Machine-learning estimates, not calculations

| formula | space group | system | method | result |
|---|---|---|---|---|
| zinc-blende cadmium(II) telluride | - | N_i migration, -1 charge state | ML-HSE06 hybrid DFT | migration barrier 1.05 eV |
| anatase (titanium(IV) oxide) | - | complex formed by Cu at an interstitial site and substitutional C on the Ti site (Cu_i–C_Ti) | ML-predicted HSE06 hybrid DFT | association energy (C_Ti^{•} + Cu_i^{••} → (C_Ti-Cu_i)^{•••}, energy released on pairing) 0.94 eV |
| fluorite-type cobalt disilicide | - | H–vacancy pair moving on the Si sublattice | estimated r2SCAN meta-GGA | migration barrier 1.09 eV |
| MgO | Fm-3m | Cl migration by the interstitial mechanism, rock-salt, charge +1 | ML-HSE06 hybrid DFT | migration barrier 1.3 eV |